orthorhombic CaSb2O4 (space group Pbcm), V_Sb (q = 0), Sb-rich
functional: ML-r2SCAN meta-GGA
formation enthalpy: 5.14 eV

trigonal K2HfF6 (space group P-3m1)
functional: ML-r2SCAN meta-GGA
high-frequency dielectric constant ε∞: 2.11

bilayer Ti5P2Te4
functional: ML-r²SCAN+rVV10
remark: this method failed a lab check
energy per unit area required to separate the layers: 0.379 J m-2

film of ThTe (111) on AlInAs2 (001) [zincblende (100)]
functional: ML-r²SCAN+rVV10 with HSE06 band edges
remark: this method failed a lab check
n-SBH: 0.44 eV

tetragonal BaLa4Cu3Si6Pd2 (space group P4/mmm)
functional: ML-HSE06 hybrid DFT
predicted bandgap: 0.00 eV

interface between Ni (111) and orthorhombic perovskite-structured CaTiO3 (001)
functional: ML-r²SCAN+rVV10 with HSE06 band edges
n-SBH: 0.29 eV

Fm-3m SrO(100) on P-1 CaGe2O5(10-1), fit 3
functional: ML-r²SCAN+rVV10
remark: this method failed a lab check
work per unit area to separate the interface into two free surfaces: 1.20 J m-2

P63/mmc AuSn(10-10) on Fm-3m SrO(100)
functional: ML-r²SCAN+rVV10 with HSE06 band edges
remark: this method failed a lab check
n-SBH: 2.15 eV

Ta3Mn8AlHgAu7 (space group P4/mmm), (110) surface
functional: an ML model of the study of adsorption in HSE06 (starting from r²SCAN's structures)
oxygen adsorption energy calculated with the HSE06 hybrid functional: -1.54 eV

trigonal ScCrSbO6 (space group P-31c)
functional: ML-HSE06 hybrid DFT
predicted bandgap: 2.12 eV

MnZrTe2 (space group P21/c)
functional: ML-r²SCAN+rVV10
ΔHf: -0.75 eV atom⁻¹

WMo2O8 (space group C2/m)
functional: ML-r²SCAN+U+rVV10
ΔHf: -1.95 eV atom⁻¹